{"compound": "Pd(111) deposited on Al-terminated γ-LiAlO2-type LiAlO2(101)", "method": "ML-r2SCAN+rVV10", "remark": "this method failed a lab check", "W_sep [J/m²]": 1.45}
{"compound": "Ag3Au2Y2", "space_group": "C2/m", "method": "ML-DFT (r2SCAN)", "heat of formation [eV atom⁻¹]": -0.52}